Estimates, from a fitted model

ML-estimated bulk modulus K [GPa]:
Ba₂ErTaO₆ | 157
F₂ | 4.01
Ba₀.₈Sr₀.₂O₂ | 75
Ta₃Sb₇ | 110
Pd₃.₇Rh₀.₃ | 194
NaEuTe₂ (R-3m) | 28.5
Ba₂Pb₃GdO₇ | 63
ZnBr | 18.8